We used a machine-learned model to estimate what the named method would give for every value below; these are not calculations or measurements. Some random noise has been added.

We report the surrogate HSE06 pair dissociation energy (energy needed to split the neutral pair into isolated neutral defects) for orthorhombic Si2N2O with an interstitial Cu atom sitting right next to one Cu atom in an interstitial position as 1.5 eV.
Surrogate r2SCAN+rVV10 predicts the relaxed separation work (lower of the values for leaving the impurity on the film or on the substrate) for Co(0001) on Al-ended V2AlC(0001) (211 MAX structure) with a sheet density of 1.2e15 B atoms per cm² trapped beneath the film (remark: this method has passed no lab check, and failed one on pairs that react) to be about 2.9 J/m2.
Entry for the Rh2Sb (relaxed from COD 7222905)/Si(110) heterointerface hosting substitutional Be (remark: an idealized interface): surrogate r2SCAN segregation energy = -1.61 eV.
The surrogate HSE06 value of the binding energy (drop in energy from two distant neutral defects to one neutral pair) for one Au atom in an interstitial position and the N interstitial in adjacent positions in the LaAlO3 lattice is 1.4 eV.
For one Cl atom in place of a host O atom as a nearest neighbour of an interstitial Mn atom in SnO2, the binding energy (cost of moving the two defects far apart, all species neutral) expected from surrogate HSE06 is -0.58 eV.
The neutral complex binding energy that surrogate HSE06 assigns to the 1NN complex of Li at a site normally held by Be with interstitial F in wurtzite BeO is 3.3 eV.
This section concerns Sn(100) in contact with TiSi2(010) (C49 structure) across an interface containing F at 4.0 atoms per nm² (remark: not checked against measurements), whose relaxed work of separation (cost per unit area of detaching the film, with the impurity on the more favourable face) in surrogate r2SCAN is 0.6 J/m2.
The surrogate HSE06 value of the pair stabilization energy (energy saved by combining two neutral defects into a neutral complex) for an interstitial Mn atom next to the Ge_C substitutional defect in C (Fd-3m) is about 0.6 eV.
The table lists the surrogate HSE06 binding energy (neutral pair relative to its separate neutral parts, positive if bound) for a complex of one Si atom in place of a host N atom and the P-on-Ga substitution at nearest-neighbour separation in GaN (P63mc) as 3.65 eV.
The surrogate r2SCAN+rVV10 number for the impurity-modified work of separation of V(110)/rhombohedral oxyfluoride-type YOF(0001) with Si at 0.12 monolayer coverage between film and substrate (remark: this method failed a lab check: a work of adhesion's change between two substrates) is 0.9 J/m2.
Within surrogate HSE06, the neutral-state binding energy for a pair of adjacent defects in SiGe (F-43m) comprising Cd at a site normally held by Ge and P occupying one Ge site comes to 1.5 eV.
Using surrogate r2SCAN, we find that the work of adhesion (energy per area to part the interface into relaxed surfaces, leaving the impurity where the energy is lower) for the Ag(001)/Nb2O5(111) (B-type pentoxide structure) interface after the addition of 12.9 atoms/nm² of B (remark: not checked against measurements) is 1.0 J/m².
